# Values estimated by a neural network for possibly hypothetical materials

With ML-r2SCAN with HSE06's shift, we obtain for a-Si0.43Ti0.3P0.27OxNy (N/(N+O) = 0.31) (remark: a learned potential made the glass; this method failed a lab check) a refractive index at 633 nm of 1.925.